Machine-learning estimates, not calculations

According to surrogate r2SCAN+rVV10, CrB-type nickel monoboride (111)/cubic carbon (100) (remark: this method failed a lab check: work of separation) has a work of separation W_sep of 3.18 J/m^2.

At the surrogate r2SCAN+rVV10 level, hexagonal BaAg5 (10-10)/cubic zirconium carbide (100) shows a work of separation W_sep of 1.45 J/m^2.

According to surrogate r2SCAN+rVV10, Pm-3m FeNi3(100) on Fd-3m HfMo2(100) has a work of separation W_sep of 4.85 J/m^2.

At the surrogate r2SCAN+rVV10 level, cubic tantalum nitride (100)/cubic barium fluoride (110) (remark: this method failed a lab check: work of separation) shows a work of separation W_sep of 0.8 J/m^2.

At the surrogate r2SCAN+rVV10 level, a CuPd (110)/Ta-terminated CuAl2-type ditantalum boride (001) stack (remark: this method has passed no lab check, and failed one on pairs that react) shows a work of separation W_sep of 4.68 J/m^2.

According to surrogate r2SCAN+rVV10, orthorhombic chrome carbide (001)/C15 HfMo2 (100) has a work of separation W_sep of 5.51 J/m^2.

At the surrogate r2SCAN+rVV10 level, P-3m1 Ge2As2Te5(0001) on P-421m BaSe3(100) shows a work of separation W_sep of 0.37 J/m^2.

According to surrogate r2SCAN+rVV10, hexagonal Pt2Ge (10-11)/tetragonal CoPt (100) has a work of separation W_sep of 3.66 J/m^2.

At the surrogate r2SCAN+rVV10 level, P63/mmc Be(0001) on Pm-3m ScPd3(100) shows a work of separation W_sep of 3.89 J/m^2.

At the surrogate r2SCAN+rVV10 level, fcc cobalt (111)/orthorhombic scandium monogermanide (001) shows a work of separation W_sep of 2.86 J/m^2.

At the surrogate r2SCAN+rVV10 level, hexagonal niobium gallium carbide (0001)/hexagonal molybdenum mononitride (11-20) shows a work of separation W_sep of 4.38 J/m^2.

According to surrogate r2SCAN+rVV10, cubic niobium-tin (110)/monoclinic PbTi3O7 (100) (remark: this method failed a lab check: work of separation) has a work of separation W_sep of 2.31 J/m^2.

At the surrogate r2SCAN+rVV10 level, bcc tantalum (110)/MAX-phase Zr2InN (0001) shows a work of separation W_sep of 4.22 J/m^2.

At the surrogate r2SCAN+rVV10 level, P42/mmc PtS(101) on I4/mcm KInTe2(110) shows a work of separation W_sep of 0.97 J/m^2.

At the surrogate r2SCAN+rVV10 level, MAX-phase Zr2InN (0001)/fcc nickel (110) shows a work of separation W_sep of 4.78 J/m^2.

According to surrogate r2SCAN+rVV10, a Cu3Au (111)/B-type pentoxide-type niobium pentoxide (110) stack (remark: this method failed a lab check: a work of adhesion's change between two substrates) has a work of separation W_sep of 0.93 J/m^2.